Estimates, from a fitted model

compound | ML-estimated band gap [electronvolts]
Na0.8P0.2, 1.36
CsGa7Se11, 2.43
Si0.96Ge0.04 (#206), 0.64
Cs3Bi0.11Sb1.89Br9, 2.49
Ba5Gd8Mg4O21, 5.11
AgBi2BrO3, 2.30
Co2In2O5S2Sr3, 1.60
In2Sn9Mo3O21, 2.27
As2InSe6Tl (#2), 1.49
Sb2S0.78Se2.22, 1.24
EuS4Sc2, 1.70
BCsSe2 (#2), 2.78
Ru0.41Pb2.59O4, 1.34
CuIn0.27Ga0.73S1.8Se0.2, 1.96
C2K6O16Se3, 4.91
In0.4Sc1.6Te3, 0.49
As2Ge2S4Se, 2.07
KO7Se2, 4.07
PdTa0.6Nb1.4S4Se2, 0.77
Dy2Se3, 1.82
Na2.99Ag0.01MoClO4, 4.57
Ag2FHgI3, 2.32
B12Cu2Na2O21, 2.94
ordered W0.25Mo0.75Se2 (#187), 1.57